Estimates for ideal, clean interfaces

{"compound": "Y(0001) on B-ended HfB2(0001) (aluminium diboride structure)", "method": "ML-predicted r2SCAN+rVV10", "remark": "this method has passed no lab check, and failed one on pairs that react", "work of interfacial separation per unit area [J/m^2]": 5.27}
{"compound": "zirconium tritelluride (001) [P2_1/m]/indium (101) [I4/mmm] interface", "method": "ML-predicted r2SCAN+rVV10", "interface separation energy [J/m^2]": 0.59}
{"compound": "Cu3Au (100) [Pm-3m]/platinum diarsenide (100) [Pa-3] interface", "method": "ML-predicted r2SCAN+rVV10", "remark": "this method failed a lab check: work of separation", "interface separation energy [J/m^2]": 2.49}
{"compound": "titanium trialuminide (101) [I4/mmm]/pentavanadium trisilicide (100) [I4/mcm] interface", "method": "ML-predicted r2SCAN+rVV10", "interface separation energy [J/m^2]": 3.63}
{"compound": "Fd-3m LaMg2(111) on Pm-3m MgAg(100)", "method": "ML-predicted r2SCAN+rVV10", "interface separation energy [J/m^2]": 2.05}
{"compound": "LaPb3 (110) [Pm-3m]/red lead (100) [Pbam] interface", "method": "ML-predicted r2SCAN+rVV10", "remark": "this method failed a lab check: work of separation", "interface separation energy [J/m^2]": 2.1}
{"compound": "platinum (100) [Fm-3m]/Zr5Al3C (0001) [P6_3/mcm] interface", "method": "ML-predicted r2SCAN+rVV10", "interface separation energy [J/m^2]": 5.57}
{"compound": "I4/mmm Gd2BiO2(103) on Fm-3m Ar(110)", "method": "ML-predicted r2SCAN+rVV10", "remark": "this method failed a lab check: work of separation", "interface separation energy [J/m^2]": 0.16}
{"compound": "AuSn4 (010) [Ccce]/Na2PtO2 (001) [Immm] interface", "method": "ML-predicted r2SCAN+rVV10", "remark": "this method failed a lab check: work of separation", "interface separation energy [J/m^2]": 0.46}
{"compound": "I4/mcm Nb5Ge3(101) on Pm-3m NdZn(110)", "method": "ML-predicted r2SCAN+rVV10", "interface separation energy [J/m^2]": 2.79}
{"compound": "TcP3 (100) [Pnma]/CuRhO2 (10-14) [R-3m] interface", "method": "ML-predicted r2SCAN+rVV10", "interface separation energy [J/m^2]": 1.98}
{"compound": "yttrium disilicide (001) [I4_1/amd]/chromium monoboride (010) [Cmcm] interface", "method": "ML-predicted r2SCAN+rVV10", "interface separation energy [J/m^2]": 5.2}
{"compound": "thorium monoselenide (100) [Fm-3m]/zinc rhodium oxide (100) [Fd-3m] interface", "method": "ML-predicted r2SCAN+rVV10", "remark": "this method failed a lab check: work of separation", "interface separation energy [J/m^2]": 5.05}
{"compound": "zirconium pentatelluride (010) [Cmcm]/beryllium telluride (111)B [F-43m] interface", "method": "ML-predicted r2SCAN+rVV10", "remark": "this method failed a lab check: work of separation", "interface separation energy [J/m^2]": 0.21}
{"compound": "silver gallium sulfide (110) [I-42d]/digallium pentatelluride (101) [I4/m] interface", "method": "ML-predicted r2SCAN+rVV10", "interface separation energy [J/m^2]": 0.83}
{"compound": "P4/nmm PaAs2(001) on I4/mcm V5Si3(100)", "method": "ML-predicted r2SCAN+rVV10", "interface separation energy [J/m^2]": 3.15}